ML estimates for real and hypothetical materials:

Formula & Space group & Functional & K/G \\
\hline
Al3B2C6Fe3Sb3Tm12 & Cmcm, orthorhombic & ML-DFT-r2SCAN & 1.48 \\
SrZn4 & I4/mmm, tetragonal & ML-DFT-r2SCAN & 2.39 \\